Crystal  Symmetry  System  Theory  Remark  Result
Y2MoMnSi2P  Cm  -  ML-r2SCAN  -  E_form -0.86 eV atom⁻¹
Cs₃(GeO₃)Cl  R3̄c  point defect V_{O}  ML-HSE06  further charges may be stable  charge-state transition level (0/1+) referenced to the VBM 1.96 eV